formula, functional, remark, result
rhombohedral MgAl2Se4(0001) on rhombohedral strontium nitride bromide (0001), ML-r2SCAN+rVV10 with HSE06 band edges, -, VBO (MgAl2Se4 − Sr2NBr) 0.56 eV
rhombohedral boron(11-20) on β-Mg2V2O7(001), ML-r2SCAN+rVV10 with HSE06 band edges, -, VBO (B − Mg2V2O7) 4.07 eV
tetragonal zirconia(001) on scheelite-type SrZnF4(001), ML-r2SCAN+rVV10 with HSE06 band edges, -, VBO (ZrO2 − SrZnF4) 1.83 eV
orthorhombic platinum tetrafluoride (100) on silica(101) [P41212], ML-r2SCAN+rVV10 with HSE06 band edges, -, VBO (PtF4 − SiO2) 0.79 eV
Cc Cu2SiSe3(010) on R-3m Ba2PCl(10-14), ML-r2SCAN+rVV10 with HSE06 band edges, -, VBO (Cu2SiSe3 − Ba2PCl) -0.03 eV
rhombohedral RbTbS2(0001) on tetragonal Zr3GeO8(101), ML-r2SCAN+rVV10 with HSE06 band edges, 4f levels left out, VBO (RbTbS2 − Zr3GeO8) 3.35 eV
I41/amd TiO2(112) on F-43m InSb(110), ML-r2SCAN+rVV10 with HSE06 band edges, -, VBO (TiO2 − InSb) -3.36 eV
P42/nmc Zn3P2(001) on P-4m2 AlInAs2(001) [zincblende (100)], ML-r2SCAN+rVV10 with HSE06 band edges, -, VBO (Zn3P2 − AlInAs2) 0.44 eV